Estimated by a model fitted to DFT

ML-estimated r2SCAN+rVV10 run on Sb(0001) (R-3m)/MgPd(111) (Pm-3m) junction finished: work of separation = 1.92 J/m²
ML-estimated r2SCAN+rVV10 run on K(110) coating on LaGaO3(010) (orthorhombic perovskite structure) (remark: this method failed a lab check: a work of adhesion's change between two substrates) finished: work of separation = 1.69 J/m²